Neural-network predictions for materials that may not exist (not simulated directly).

film of cubic LaSb(100) on hexagonal AlN(10-10) by ML-r²SCAN+rVV10 with HSE06 band edges (remark: this method failed a lab check) => n-type Schottky barrier 2.7 eV
cubic CdTe(100)/cubic NbRuSb(110), lattice match 3 by ML-r²SCAN+rVV10 (remark: this method failed a lab check) => separation work 1.5 J/m2